| Crystal | Space group | Method | Predicted E_onset − Eg [eV] |
|---|---|---|---|
| RbNpF4 | Cmmm | ML-r2SCAN shifted to the HSE06 gap | 0.393 |
| Nb1 O32 Zr15 | P1, #1 | ML-r2SCAN+U shifted to the HSE06 gap | 0.278 |